## Li8HfZn4P4S4 (P-1)
ML-GW (G0W0 from r2SCAN) results
estimated energy band gap: 1.96 eV

## monolayer PbI2 on Co(10-10)
ML-r2SCAN+rVV10 with HSE06 band edges results
remark: this method failed a lab check
φBn: -0.10 eV

## BTe₃ (P4/mmm)
ML-r2SCAN+rVV10 results
E_form: 0.26 eV/atom

## YAg(111) [Pm3̄m] on LaTaO₄(100) [P2₁/c]
ML-r2SCAN+rVV10 with HSE06 band edges results
remark: this method failed a lab check
φBn: 0.29 eV

## a-Si₀.₃₇Al₀.₃₆K₀.₂₄Sr₀.₀₃O₁.₄₃
ML-r2SCAN+rVV10 results
remark: a learned potential made the glass
Young's modulus: 55 GPa

## P63/mmc PdTe(10-10) on I-42d CuInSe2(110)
ML-r2SCAN+rVV10 results
remark: this method failed a lab check
work of interfacial separation: 0.55 J m⁻²

## SiO₂(110) [I4̄2d] on AgTcO₄(112) [I4₁/a]
ML-r2SCAN+rVV10 results
remark: this method failed a lab check
work of interfacial separation: 1.57 J m⁻²

## ZnRu2P (Cmcm)
ML-r2SCAN, quasi-harmonic to first order results
average linear CTE at room temperature (r2SCAN): 9.3 ×10⁻⁶ K⁻¹

## TlCaPS₄ (P2₁/m)
ML-r2SCAN+rVV10 results
hole effective mass mp*: 1.14 m₀

## Fe₂Be₃Si (101̄) surface (Pc)
ML-DFT-r2SCAN results
surface formation energy: 2.17 J m⁻²

## BaRh₂As₄ (R3̄m)
ML-DFT-r2SCAN results
estimated energy band gap: 0.00 eV

## Pnma PtSi(100) on I-42d MgGeP2(101)
ML-r2SCAN+rVV10 with HSE06 band edges results
remark: this method failed a lab check
φBn: 1.15 eV

## Y₂W₂O₉ (I2₁2₁2₁), calculated at 300 K
ML-DFT-r2SCAN results
κL (isotopically pure): 2.72 W/m·K

## RhO₂/6H-SiC(0001̄) stack
ML-DFT-r2SCAN results
interfacial energy γ: -4.71 J m⁻²

## Ba9LaSn6SbO25 (P-1)
ML-DFT-r2SCAN results
average lattice thermal conductivity κL at room temperature without isotope scattering (Boltzmann transport equation, r2SCAN): 2.24 W/m·K

## a-Sb₀.₁₈Se₀.₅₉S₀.₂₃
ML-r2SCAN+rVV10 results
remark: a learned potential made the glass
mass density (ρ): 4.25 g/cm^3

## Sb(0001) on PdCoO2(01−11) (delafossite structure)
ML-r2SCAN+rVV10 results
remark: this method failed a lab check
work of separation (WoS): 1.11 J m⁻²

## AuZn2Bi (Pmmm)
ML-r2SCAN+rVV10 results
modulus of elasticity in shear: 16.9 GPa

## Lu3BiS6 (Ia-3)
ML-DFT-r2SCAN results
r2SCAN electronic dielectric constant: 6.78

## amorphous strontium lutetium oxynitride (Lu/(Sr+Lu) = 0.1, N/(N+O) = 0.83)
ML-r2SCAN+rVV10 results
remark: a learned potential made the glass
per-atom formation energy: -1.26 eV/atom

## C₂H₃N₃OS (P1̄)
ML-r2SCAN+rVV10 results
hole effective mass mp*: 6.0 m₀

## Y(0001)/Mg-terminated KMgF₃(001) (cubic perovskite type)
ML-r2SCAN+rVV10 with HSE06 band edges results
φBn: 2.53 eV

## MnSnO₂F₂ (C2/c)
ML-GW (G0W0 from r2SCAN) results
estimated energy band gap: 2.72 eV

## single-layer PdSe₂/CuZn(110)
ML-r2SCAN+rVV10 with HSE06 band edges results
remark: this method failed a lab check
φBn: 0.94 eV

## double-layer Bi₄Te₃Se₃
ML-r2SCAN+rVV10 results
remark: this method failed a lab check
interlayer separation energy: 0.292 J m⁻²

## single-layer SnSe₂/Sb(011̄2)
ML-r2SCAN+rVV10 with HSE06 band edges results
remark: this method failed a lab check
φBn: 0.13 eV

## Sc₂PoS₂ (010) surface (Pnma)
ML-DFT-r2SCAN results
IP: 5.16 eV

## a-In₀.₅₂Ge₀.₂₁Zn₀.₁₇Sn₀.₁O₁.₅₇
ML-r2SCAN+rVV10 results
remark: a learned potential made the glass
Young's modulus: 101 GPa

## Ca₂SeS (P4/mmm), v_Se migration, ion charge: 1, path: the easiest
ML-HSE06 on a learned potential's paths results
activation energy for migration: 2.01 eV

## Mg₂Y/GaP(001) stack
ML-r2SCAN with HSE06 band edges results
remark: this method failed a lab check
φBn: 0.87 eV

## Pr₃Sb₅O₁₂ (411) surface (I4̄3m), from the bulk band edges
ML-DFT-HSE06 results
remark: 4f levels left out
IP: 6.03 eV

## P63/mmc Be(0001) on I4/mmm Ba2SnO4(001)
ML-r2SCAN+rVV10 results
remark: this method failed a lab check
work of interfacial separation: 0.83 J m⁻²